Estimated by a model fitted to DFT

* film of hexagonal Ru(10-11) on orthorhombic CsS(011): ML-predicted r²SCAN+rVV10 (remark: this method failed a lab check: work of separation) W_sep 1.62 J/m²
* film of cubic NdTe(100) on cubic SrF2(110): ML-predicted r²SCAN+rVV10 (remark: this method failed a lab check: work of separation) W_sep 0.41 J/m²
* film of orthorhombic CaAg(001) on cubic NaBr(100): ML-predicted r²SCAN+rVV10 (remark: this method failed a lab check: work of separation) W_sep 0.38 J/m²
* film of tetragonal MoSi2(101) on hexagonal YCu5(11-21): ML-predicted r²SCAN+rVV10 W_sep 3.3 J/m²
* P-4m2 CdZnTe2(001) [zincblende (100)] on Pm-3m PbTiO3(100): ML-predicted r²SCAN+rVV10 W_sep 0.6 J/m²
* film of cubic CdS(110) on tetragonal LaOF(001): ML-predicted r²SCAN+rVV10 W_sep 0.8 J/m²
* film of cubic Ir(110) on tetragonal AlGaAs2(112) [zincblende (110)]: ML-predicted r²SCAN+rVV10 (remark: this method failed a lab check: work of separation) W_sep 3.17 J/m²
* film of cubic ScPt3(100) on tetragonal AlInAs2(100) [zincblende (110)]: ML-predicted r²SCAN+rVV10 (remark: this method failed a lab check: work of separation) W_sep 2.83 J/m²
* film of orthorhombic Cu2GeTe3(010) on cubic FeCo(110): ML-predicted r²SCAN+rVV10 W_sep 1.77 J/m²
* CoAl(110) on HfO2(100) (polar orthorhombic hafnia structure): ML-predicted r²SCAN+rVV10 (remark: this method failed a lab check: a work of adhesion's change between two substrates) W_sep 1.48 J/m²
* film of tetragonal Ta2B(001) on cubic Co3O4(100): ML-predicted r²SCAN+rVV10 (remark: this method failed a lab check: work of separation) W_sep 5.57 J/m²
* F-43m BAs(110) on C2/m Sc2Si2O7(010): ML-predicted r²SCAN+rVV10 W_sep 0.45 J/m²